Estimates, from a fitted model

compound | ML-estimated atomic volume [Å³]
BaAu3ClF16: 16.51
GaP0.68As0.32: 21.0
Sr3Al2Ge2: 27.9
TlH2C6S4O4N2: 15.31
Nd3Y10S4I3O14: 18.40
K3VHOF7: 15.02
SnH6C3I2.7Cl0.3NO: 18.02
Ca2PrPO6: 13.09
SrB2H2S5: 18.37
K2Pb1.8Eu0.2O3: 21.6
Fe0.9Ca0.1SeCl7: 27.6
CrAg(SbTe3)2: 28.9
Hg2S4Si: 22.8
YbSeO4F: 13.58
TiNi5: 11.60
KSe8Mo6: 21.9
Lu3CrO3: 14.71
SrCaFe4O8: 13.55
BaLi2Hg2O4 (P4/nbm): 15.32
PbAuF5: 16.18
K2CoBr4: 32.6
RbSmAs4O12: 14.79
SrKCrP2Se8: 26.8
cubic HfIn3 (No. 221): 22.1
LiPH2SeO3: 12.97
MnAg8C2S2N2O4: 15.67
Al6Tl5O15Cl3: 15.09
triclinic TaSe2Cl2 (No. 2): 23.8
CuH4Sn5SO3: 17.57
NaHg2AsO4: 15.59
MoO7RbV: 15.85
Sc2WSe2O10 (P21/c): 13.32